1. Y4GaNi3Pt8Pb [No. 47]: ML-DFT-r2SCAN resistivity at 300 K 31.7 μΩ cm
2. Y5Te6 [C2/m]: ML-DFT-r2SCAN resistivity at 300 K 40.2 μΩ cm